Surrogate-model predictions

* I41/a CaMoO4(112) on Ibam Ba2ZnSb2(010): ML-r2SCAN+rVV10 work of separation W_sep 0.79 J m-2
* Ta (110) bonded to W5Si3 (101): ML-r2SCAN+rVV10 (remark: this method has passed no lab check, and failed one on pairs that react) work of separation W_sep 4.75 J m-2
* film of PtGe2 (010) on RbTmS2 (10-14): ML-r2SCAN+rVV10 (remark: this method failed a lab check: work of separation) work of separation W_sep 0.81 J m-2
* Ni (001) bonded to Al-terminated Ti3AlC2 (0001): ML-r2SCAN+rVV10 (remark: this method has passed no lab check, and failed one on pairs that react) work of separation W_sep 4.55 J m-2
* Pm-3m SmRh(110) on R3m MoS2(0001): ML-r2SCAN+rVV10 (remark: this method failed a lab check: work of separation) work of separation W_sep 1.31 J m-2
* P21212 Pd7Se4(010) on Pbam Y4C5(110): ML-r2SCAN+rVV10 work of separation W_sep 2.53 J m-2
* film of Nb21S8 (100) on Nb4O5 (101): ML-r2SCAN+rVV10 work of separation W_sep 2.59 J m-2
* film of Cr3Si (100) on NdZn (111): ML-r2SCAN+rVV10 work of separation W_sep 3.14 J m-2